Surrogate-model predictions for known or invented materials (not calculations).

Calculations on amorphous Si63Al26Ti11 oxide with ML-hybrid DFT (HSE06) (remark: a learned potential made the glass) yield an estimated band gap E_g including band-tail states of 4.57 eV.
With ML-hybrid DFT (HSE06), we obtain for amorphous Al₀.₆₁Ta₀.₃₁Si₀.₀₈O₁.₈₅ (remark: a learned potential made the glass) an estimated band gap E_g including band-tail states of 5.01 eV.
With ML-r2SCAN+D3, we obtain for amorphous Ga₀.₁₆Zn₀.₁Si₀.₂₁Te₀.₅₃ (remark: a learned potential made the glass) an estimated band gap (tail states excluded) of 1.41 eV.
With ML-hybrid DFT (HSE06), we obtain for Li₉As₄Sb₂₂Se₆₅ glass (remark: a learned potential made the glass) an estimated band gap (tail states excluded) of 1.66 eV.
Calculations on amorphous Si₀.₅₅Ti₀.₄₁La₀.₀₄O₁.₉₈ with ML-DFT (r2SCAN) (remark: a learned potential made the glass) yield an estimated band gap E_g including band-tail states of 3.23 eV.
With ML-hybrid DFT (HSE06), we obtain for amorphous Si₀.₁₂Te₀.₃₅Se₀.₅₃ (remark: a learned potential made the glass) an estimated band gap (tail states excluded) of 1.79 eV.
Calculations on amorphous silicon aluminum tantalum oxynitride (Al/(Si+Al+Ta) = 0.24, Ta/(Si+Al+Ta) = 0.18, N/(N+O) = 0.15) with ML-hybrid DFT (HSE06) (remark: a learned potential made the glass) yield an estimated band gap E_g including band-tail states of 3.98 eV.
With ML-DFT (r2SCAN), we obtain for amorphous Al₀.₄₅Si₀.₄₃La₀.₁₂O₁.₇₁₅ (remark: a learned potential made the glass) an estimated band gap E_g including band-tail states of 4.27 eV.
With ML-r2SCAN+D3, we obtain for amorphous Ta12Sb12Se60As16 (remark: a learned potential made the glass) an estimated band gap (tail states excluded) of 1.55 eV.
Calculations on amorphous Si₀.₁₅Te₀.₈₅ with ML-hybrid DFT (HSE06) (remark: a learned potential made the glass) yield an estimated band gap (tail states excluded) of 1.36 eV.
Calculations on amorphous silicon scandium titanium oxynitride (Sc/(Si+Sc+Ti) = 0.27, Ti/(Si+Sc+Ti) = 0.03, N/(N+O) = 0.28) with ML-hybrid DFT (HSE06) (remark: a learned potential made the glass) yield an estimated band gap E_g including band-tail states of 3.99 eV.
With ML-hybrid DFT (HSE06), we obtain for amorphous Ge₀.₁₂As₀.₂₆Se₀.₆₂ (remark: a learned potential made the glass) an estimated band gap (tail states excluded) of 2.31 eV.
With ML-DFT (r2SCAN), we obtain for amorphous Si96Y4 oxynitride with 15% N (remark: a learned potential made the glass) an estimated band gap E_g including band-tail states of 3.91 eV.
Calculations on amorphous Ta₀.₄Ti₀.₃₃La₀.₂₇O₂.₀₆₅ with ML-hybrid DFT (HSE06) (remark: a learned potential made the glass) yield an estimated band gap E_g including band-tail states of 4.49 eV.
Calculations on amorphous Al45As42Sc13 oxide with ML-hybrid DFT (HSE06) (remark: a learned potential made the glass) yield an estimated band gap E_g including band-tail states of 4.95 eV.
With ML-hybrid DFT (HSE06), we obtain for amorphous S76Ti24 oxynitride with 10% N (remark: a learned potential made the glass) an estimated band gap E_g including band-tail states of 3.47 eV.
Calculations on 36.4Al₂O₃-48.5GeO₂-15.2Sc₂O₃ glass (mol%) with ML-hybrid DFT (HSE06) (remark: a learned potential made the glass) yield an estimated band gap E_g including band-tail states of 5.01 eV.
Calculations on amorphous Ge₀.₂₆Si₀.₁₃Te₀.₂Se₀.₄₁ with ML-hybrid DFT (HSE06) (remark: a learned potential made the glass) yield an estimated band gap (tail states excluded) of 1.87 eV.
With ML-DFT (r2SCAN), we obtain for amorphous Si₀.₄₈Y₀.₄₇Mg₀.₀₅O₁.₇₁₅ (remark: a learned potential made the glass) an estimated band gap E_g including band-tail states of 4.62 eV.
Calculations on amorphous Ge₀.₅₁Te₀.₁₈Se₀.₃₁ with ML-hybrid DFT (HSE06) (remark: a learned potential made the glass) yield an estimated band gap (tail states excluded) of 1.52 eV.
Calculations on amorphous Ga₀.₀₉As₀.₅₁Te₀.₄ with ML-hybrid DFT (HSE06) (remark: a learned potential made the glass) yield an estimated band gap (tail states excluded) of 1.43 eV.
With ML-r2SCAN+D3, we obtain for amorphous Sb₀.₀₆Se₀.₈₂S₀.₁₂ (remark: a learned potential made the glass) an estimated band gap (tail states excluded) of 1.51 eV.
Calculations on amorphous Ti64Si36 oxynitride with 37% N with ML-hybrid DFT (HSE06) (remark: a learned potential made the glass) yield an estimated band gap E_g including band-tail states of 2.83 eV.
With ML-hybrid DFT (HSE06), we obtain for amorphous Si₀.₇₂La₀.₁₆Y₀.₀₈Sc₀.₀₄O₁.₈₆ (remark: a learned potential made the glass) an estimated band gap E_g including band-tail states of 5.83 eV.
Calculations on amorphous Mg64Si18V18 oxide with ML-hybrid DFT (HSE06) (remark: a learned potential made the glass) yield an estimated band gap E_g including band-tail states of 4.36 eV.
With ML-DFT (r2SCAN), we obtain for amorphous silicon lanthanum magnesium oxynitride (La/(Si+La+Mg) = 0.3, Mg/(Si+La+Mg) = 0.29, N/(N+O) = 0.34) (remark: a learned potential made the glass) an estimated band gap E_g including band-tail states of 2.95 eV.
Calculations on amorphous As24Sb10Se40Te26 with ML-r2SCAN+D3 (remark: a learned potential made the glass) yield an estimated band gap (tail states excluded) of 1.26 eV.
Calculations on amorphous Ge₀.₀₃Si₀.₁₂S₀.₈₅ with ML-hybrid DFT (HSE06) (remark: a learned potential made the glass) yield an estimated band gap (tail states excluded) of 3.37 eV.
Calculations on amorphous Sr₀.₅₈Si₀.₄₂O₁.₄₂ with ML-DFT (r2SCAN) (remark: a learned potential made the glass) yield an estimated band gap E_g including band-tail states of 4.06 eV.
Calculations on amorphous As32Si21S6Se41 with ML-r2SCAN+D3 (remark: a learned potential made the glass) yield an estimated band gap (tail states excluded) of 1.92 eV.
Calculations on amorphous Ge₀.₁₂As₀.₂₅S₀.₆₃ with ML-r2SCAN+D3 (remark: a learned potential made the glass) yield an estimated band gap (tail states excluded) of 2.30 eV.
With ML-DFT (r2SCAN), we obtain for amorphous Si₀.₄₅La₀.₂₉Y₀.₂₆O₁.₇₂₅ (remark: a learned potential made the glass) an estimated band gap E_g including band-tail states of 4.54 eV.